melt-quenched amorphous Zn–Ga–W–O (32.5 at.% Zn, 10.4 at.% Ga, 2.3 at.% W and 54.9 at.% O)
functional: ML-r2SCAN+rVV10
remark: a learned potential made the glass
mean cationic coordination number ⟨CN⟩: 4.30

amorphous Zn37W29Si25La9 oxide
functional: ML-r2SCAN+rVV10
remark: a learned potential made the glass
mean cationic coordination number ⟨CN⟩: 4.70

amorphous Sn86In14 oxide
functional: ML-r2SCAN+rVV10
remark: a learned potential made the glass
mean cationic coordination number ⟨CN⟩: 5.88

melt-quenched amorphous B0.67Ta0.22Nb0.06Hf0.05O1.805
functional: ML-r2SCAN+rVV10
remark: a learned potential made the glass
mean cationic coordination number ⟨CN⟩: 4.00